Machine-learning estimates, not calculations

[ML-estimated r2SCAN+rVV10] Fd-3m ZrMo2 (110)/Fm-3m ZrB12 (110) junction: W_sep = 6.21 J/m^2
[ML-estimated r2SCAN+rVV10] P4_2/mnm IrO2 (110)/P6_3/mmc Sc2O2S (0001) junction (remark: this method failed a lab check: work of separation): W_sep = 1.13 J/m^2